Estimates for ideal, clean interfaces

We ran estimated r²SCAN+rVV10 on Ni(001) in contact with B-terminated HfB2(0001) (remark: this method has passed no lab check, and failed one on pairs that react) and found that its work of separation (WoS) is 5.4 J/m².
When B2 TbMg(110)/D03 Fe3Si(110) is calculated with estimated r²SCAN+rVV10, the work of interfacial separation is 2.7 J/m².
When cubic BeS(110)/rhombohedral ZrCl2(0001) is calculated with estimated r²SCAN+rVV10, the work of interfacial separation is 0.3 J/m².
We ran estimated r²SCAN+rVV10 on Cmcm InI(010) on F-43m InSb(110) and found that its work of interfacial separation is 0.3 J/m².
When I41/a CaZnF4(112) on P63mc CdS(11-20) is calculated with estimated r²SCAN+rVV10, the work of interfacial separation is 0.7 J/m².
When hexagonal Ta2GaC(0001)/cubic RuAl(100) is calculated with estimated r²SCAN+rVV10, the work of interfacial separation is 6.3 J/m².
When monoclinic MgGeO3(11-1)/rhombohedral CuAlO2(01-12) is calculated with estimated r²SCAN+rVV10, the work of interfacial separation is 0.9 J/m².
We ran estimated r²SCAN+rVV10 on B27-TiB(001)/cubic Pd16S7(110) and found that its work of interfacial separation is 4 J/m².
When Pb(111) on YVO4(110) (zircon structure) is calculated with estimated r²SCAN+rVV10 (remark: this method failed a lab check: a work of adhesion's change between two substrates), the work of separation (WoS) is 0.4 J/m².
When orthorhombic Ni3B(010)/cubic FeRh(110) is calculated with estimated r²SCAN+rVV10, the work of interfacial separation is 4.7 J/m².
When Fm-3m DyH2(111) on P6/mmm TaB2(0001) is calculated with estimated r²SCAN+rVV10, the work of interfacial separation is 3.4 J/m².
We ran estimated r²SCAN+rVV10 on Pnma SrCO3(101) on P-31m SrSb2O6(10-12) and found that its work of interfacial separation is 1.1 J/m².
When cubic LaPd3(111)/tetragonal Ba2TiSi2O8(110) is calculated with estimated r²SCAN+rVV10 (remark: this method failed a lab check: work of separation), the work of interfacial separation is 1.7 J/m².
We ran estimated r²SCAN+rVV10 on Fd-3m Bi2Ru2O7(111) on P-3m1 BaMg2P2(0001) (remark: this method failed a lab check: work of separation) and found that its work of interfacial separation is 1.9 J/m².
We ran estimated r²SCAN+rVV10 on hexagonal NiSb(10-11)/cubic TiN(100) and found that its work of interfacial separation is 2 J/m².
We ran estimated r²SCAN+rVV10 on cubic LuMg(100)/cubic ZrO2(110) (remark: this method failed a lab check: work of separation) and found that its work of interfacial separation is 2.1 J/m².